# Approximate values from a learned model (not first-principles results)

[ML-HSE06 hybrid DFT] RbPbBi [Pnma], C on Rb's site (remark: further charges may be stable): (0/−) level relative to the valence band maximum = 0.5 eV
[ML-r2SCAN meta-GGA] Y2ScZn2 [P4/mbm], (100) surface: workfunction = 3.3 eV
[ML-r²SCAN+rVV10] Al₀.₄Sn₀.₃₃B₀.₁₈Ga₀.₀₉O₁.₆₆ glass (remark: a learned potential made the glass): Young's modulus of elasticity = 129 GPa
[ML-r²SCAN with HSE06 band edges] OTeZn₂ [P4̄m2], antisite O on the Zn sublattice, at the chemical potential limit most favorable to the defect (remark: further charges may be stable): formation energy for E_F in the middle of the band gap = 2.5 eV
[ML-r²SCAN with HSE06 band edges] BeSiO3 [R-3], Al on Be's site, in the growth that favours it most (remark: further charges may be stable): formation energy for E_F in the middle of the band gap = 0.6 eV
[ML-r²SCAN+rVV10] gallium yttrium titanium oxynitride glass (Y/(Ga+Y+Ti) = 0.28, Ti/(Ga+Y+Ti) = 0.05, N/(N+O) = 0.29) (remark: a learned potential made the glass): E_form = -2.1 eV per atom
[ML-r²SCAN+rVV10] La3Ag4InO8 [R-3m]: CBM effective mass = 0.5 mₑ
[ML-r²SCAN+rVV10] amorphous Ta44Se37Ge10Sn9 oxide (remark: a learned potential made the glass): material density = 5.9 g/cm3
[ML-r2SCAN meta-GGA] Mg₄N₄Sn [P1̄]: ε_∞ (r2SCAN) = 5.5
[ML-HSE06 + spin-orbit coupling] In₀.₀₆₂₅Al₀.₉₃₇₅As₀.₈₇₅Sb₀.₁₂₅/GaAs heterostructure, strained to InP (001) (remark: this method failed a lab check): valence band step from GaAs to In₀.₀₆₂₅Al₀.₉₃₇₅As₀.₈₇₅Sb₀.₁₂₅ = -0.4 eV
[ML-r²SCAN+U] AcB₄Cr₃O₁₂ [R32]: CBM effective mass = 4 mₑ
[ML-HSE06 hybrid DFT] CsCuS₄ [P2₁2₁2₁]: predicted VBM–CBM gap = 2.8 eV